A fitted model's guesses for materials that may not exist (not calculations).

[ML-PBEsol] Zr6Ti9In15Pd10 [P-62m], (10-10) surface: surface energy σ = 1.47 J m⁻²